# Approximate values from a learned model for materials that may not exist (not first-principles results)

MgNi5Ta [P4/mmm, no. 123]
functional: ML-r²SCAN
minimum plasma frequency: 2.89 eV

CaMg3Au [P21/m]
functional: ML-r²SCAN
minimum plasma frequency: 4.28 eV

Cs2Rb3Sr2Ca3Sn5 [P6_3/mmc, no. 194]
functional: ML-r²SCAN
minimum plasma frequency: 0.60 eV

Hf3NbRu4 [I4/mmm]
functional: ML-r²SCAN
minimum plasma frequency: 3.88 eV

Co4MoCu3 [P4/mmm, no. 123]
functional: ML-r²SCAN
minimum plasma frequency: 2.35 eV

W6PdAl [I4/mmm, no. 139]
functional: ML-r²SCAN
minimum plasma frequency: 3.02 eV

MgEu3Al [Pmmm, no. 47]
functional: ML-r²SCAN
minimum plasma frequency: 1.42 eV

ZrTi3Bi2P2 [P3m1]
functional: ML-r²SCAN
minimum plasma frequency: 1.88 eV

Y3Zn2In9 [Immm, no. 71]
functional: ML-r²SCAN
minimum plasma frequency: 3.48 eV

ScCu6Al6 [Immm, no. 71]
functional: ML-r²SCAN
minimum plasma frequency: 4.67 eV

Zr4InMoN7 [P6_3/mmc, no. 194]
functional: ML-r²SCAN
minimum plasma frequency: 1.29 eV

ReGe3MoW6 [Pmmn]
functional: ML-r²SCAN
minimum plasma frequency: 3.23 eV